Predictions of a model fitted to DFT for materials that may not exist

GaZr<sub>4</sub>Ge (P4/mcc) by ML-r²SCAN => avg. Im ε<sub>inter</sub> for λ from 800 to 2500 nm 32
Nb6Pd16Ge7 (Fm-3m) by ML-r²SCAN => Debye velocity 2.8 km s⁻¹